{"formula": "RbMnRhF6", "sg": "P312", "xc": "ML-r²SCAN+U+rVV10 shifted to the HSE06 gap", "direct absorption coefficient at 589 nm [per μm]": 0.0}
{"formula": "Fe₃In₂O₂₄P₆Ti", "sg": "P1", "xc": "ML-r²SCAN+U shifted to the HSE06 gap", "direct absorption coefficient at 589 nm [per μm]": 0.1}
{"formula": "Ag₃ClS", "sg": "R3", "xc": "ML-r²SCAN shifted to the HSE06 gap", "direct absorption coefficient at 589 nm [per μm]": 1.6}
{"formula": "ClH₁₃N₁₄O₃", "sg": "P1̄", "xc": "ML-r²SCAN+rVV10 shifted to the HSE06 gap", "direct absorption coefficient at 589 nm [per μm]": 0.0}
{"formula": "CdGeRb₂Te₄", "sg": "I4̄2m", "xc": "ML-r²SCAN+rVV10 shifted to the HSE06 gap", "direct absorption coefficient at 589 nm [per μm]": 2.2}
{"formula": "BaNbO₆Sb", "sg": "P3̄1c", "xc": "ML-r²SCAN shifted to the HSE06 gap", "direct absorption coefficient at 589 nm [per μm]": 0.0}
{"formula": "Cs2NaRhH6", "sg": "P-3m1", "xc": "ML-r²SCAN shifted to the HSE06 gap", "direct absorption coefficient at 589 nm [per μm]": 0.0}
{"formula": "Au₆H₁₇K₆Tc", "sg": "R32", "xc": "ML-r²SCAN shifted to the HSE06 gap", "direct absorption coefficient at 589 nm [per μm]": 1.1}
{"formula": "NiP₂Rb₄S₈", "sg": "P1̄", "xc": "ML-r²SCAN+rVV10 shifted to the HSE06 gap", "direct absorption coefficient at 589 nm [per μm]": 0.0}
{"formula": "C₂₆H₃₄N₄O₁₀", "sg": "Pm", "xc": "ML-r²SCAN+rVV10 shifted to the HSE06 gap", "direct absorption coefficient at 589 nm [per μm]": 0.0}
{"formula": "Ba₂PbSe₄", "sg": "P2₁/c", "xc": "ML-r²SCAN+rVV10 shifted to the HSE06 gap", "direct absorption coefficient at 589 nm [per μm]": 6.5}
{"formula": "Mg3CaF8", "sg": "I4/mmm", "xc": "ML-r²SCAN shifted to the HSE06 gap", "direct absorption coefficient at 589 nm [per μm]": 0.0}